Output of a DFT surrogate for known or invented materials (not first-principles results).

| crystal | space group | case | functional | surface energy [J/m²] |
|---|---|---|---|---|
| RaY₂F₈ | C2/m, No. 12 | (201̄) face | ML-r2SCAN meta-GGA | 0.54 |
| LiCa2AlGe2 | Pnma | (101) surface | ML-r2SCAN meta-GGA | 0.87 |
| GaReC4H4 | Pmma | (100) surface | ML-r2SCAN+rVV10 | 0.16 |
| CsCaFe4As4 | P4/mmm | (001) surface | ML-r2SCAN meta-GGA | 0.37 |
| La₄LuS₂ | Cmcm, No. 63 | (023) face | ML-r2SCAN+rVV10 | 0.97 |
| CsNaTlGaF₆ | F4̄3m, No. 216 | (210) face | ML-r2SCAN meta-GGA | 0.41 |
| WCo3Ni3B3 | P63mc | (10-10) surface | ML-DFT (PBEsol) | 2.99 |
| Pb₂As₂Te₅ | P3̄m1, No. 164 | (0001) face | ML-r2SCAN+rVV10 | 0.17 |